Output of a DFT surrogate (not simulated directly).

crystal, space group, case, method, remark, formation energy with Fermi level at valence band top (charge -1) [eV]
hexagonal indium(II) selenide (InSe), P63/mmc, "Mg substituting for Se, in the growth environment that most promotes this defect", ML-r2SCAN+rVV10 with HSE06 band edges, further charges may be stable, 3.34
monoclinic CdSnSbP, Cc, "As substituting for Sn, in the growth environment that most promotes this defect", ML-r2SCAN+rVV10 with HSE06 band edges, further charges may be stable, 2.06
MgTi2O5, Pbam, "interstitial H, in the growth that favours it most", ML-r2SCAN with HSE06 band edges, further charges may be stable, 5.76
triclinic K2Au2SnS4, P-1, "Ba substituting for Au, in the growth environment that most promotes this defect", ML-r2SCAN+rVV10 with HSE06 band edges, further charges may be stable, 4.54
Ba3As4, Fdd2, "Ge on As's site, in the growth that favours it most", ML-r2SCAN+rVV10 with HSE06 band edges, further charges may be stable, 1.55
monoclinic Sc6ZnO7(PO4)2, C2, "N substituting for O, in the growth environment that most promotes this defect", ML-r2SCAN with HSE06 band edges, further charges may be stable, 4.84
sphalerite zinc telluride, -, "vacant Zn site, in the growth environment that most promotes this defect", ML-r2SCAN with HSE06 band edges, further charges may be stable, 1.91
tetragonal cadmium diphosphide (CdP2), I4122, "Si substituting for P, in the growth environment that most promotes this defect", ML-r2SCAN with HSE06 band edges, further charges may be stable, 2.23
monoclinic CaAl2Zn2Bi2S7, P21/c, "Bi interstitial, in the growth environment that most promotes this defect", ML-r2SCAN with HSE06 band edges, further charges may be stable, 3.30
HgCd3Te4, P-43m, "La on Hg's site, in the growth that favours it most", ML-r2SCAN with HSE06 band edges, further charges may be stable, 3.71
hexagonal AuV2Se4, P-6m2, "F substituting for Se, in the growth environment that most promotes this defect", ML-r2SCAN with HSE06 band edges, further charges may be stable, 2.66
cubic ScPtSb, F-43m, "vacant Pt site, in the growth environment that most promotes this defect", ML-r2SCAN with HSE06 band edges, further charges may be stable, 1.13
CdAlAsSe, R3m, "N on Se's site, in the growth that favours it most", ML-r2SCAN+rVV10 with HSE06 band edges, further charges may be stable, 3.80
palmierite-type Pb3(VO4)2, -, "Li substituting for Pb, in the growth environment that most promotes this defect", ML-r2SCAN with HSE06 band edges, further charges may be stable, 2.36
tetragonal MgZnTe2, P-4m2, "H at an interstitial site, in the growth environment that most promotes this defect", ML-r2SCAN+rVV10 with HSE06 band edges, further charges may be stable, 3.12
gamma-lithium metaborate, -, "Si substituting for B, in the growth environment that most promotes this defect", ML-r2SCAN with HSE06 band edges, further charges may be stable, 11.06
cubic KY3F10, -, "Mg substituting for Y, in the growth environment that most promotes this defect", ML-r2SCAN with HSE06 band edges, further charges may be stable, 4.26
trigonal SrNiTeO6, P312, "vacant Ni site, in the growth environment that most promotes this defect", ML-r2SCAN with HSE06 band edges, further charges may be stable, 7.95
Ba2Si3O8, P21/c, "As on Si's site, in the growth that favours it most", ML-r2SCAN with HSE06 band edges, further charges may be stable, 5.25
SrIn2Ga2P4S, R3m, "P on S's site, in the growth that favours it most", ML-r2SCAN with HSE06 band edges, further charges may be stable, 0.94
cubic Te(CO3)2, Pa-3, "vacant O site, in the growth environment that most promotes this defect", ML-r2SCAN with HSE06 band edges, further charges may be stable, 5.45
rhombohedral CdAlSbTe, R3m, "Mg substituting for Al, in the growth environment that most promotes this defect", ML-r2SCAN+rVV10 with HSE06 band edges, further charges may be stable, 1.46
MgCd7O8, Cm, "interstitial H, in the growth that favours it most", ML-r2SCAN with HSE06 band edges, further charges may be stable, 3.63
monoclinic magnesium metasilicate (MgSiO3), C2/c, "Ce substituting for Mg, in the growth environment that most promotes this defect", ML-r2SCAN with HSE06 band edges, further charges may be stable, 9.88
tetragonal Be3CdS4, I-42m, "Fe substituting for Be, in the growth environment that most promotes this defect", ML-r2SCAN+rVV10 with HSE06 band edges, further charges may be stable, 3.55
rhombohedral GaAlSb2, R3m, "Si substituting for Al, in the growth environment that most promotes this defect", ML-r2SCAN+rVV10 with HSE06 band edges, further charges may be stable, 2.77
monoclinic Al4V3Ag9Te9Se9, C2/c, "Cl substituting for Te, in the growth environment that most promotes this defect", ML-r2SCAN+rVV10 with HSE06 band edges, further charges may be stable, 2.00
orthorhombic carbon dioxide (CO2), Pnma, "O interstitial, in the growth environment that most promotes this defect", ML-r2SCAN with HSE06 band edges, further charges may be stable, 8.03
Li6SeS3, R-3, "Se on S's site, in the growth that favours it most", ML-r2SCAN with HSE06 band edges, further charges may be stable, 3.60
tetragonal Ag2BeSiSe4, I-4, "P substituting for Si, in the growth environment that most promotes this defect", ML-r2SCAN with HSE06 band edges, further charges may be stable, 2.98
orthorhombic germanium(IV) oxide (GeO2), Pbcn, "N substituting for O, in the growth environment that most promotes this defect", ML-r2SCAN with HSE06 band edges, further charges may be stable, 5.58
orthorhombic B2SiO5, Pnma, "O interstitial, in the growth environment that most promotes this defect", ML-r2SCAN with HSE06 band edges, further charges may be stable, 6.91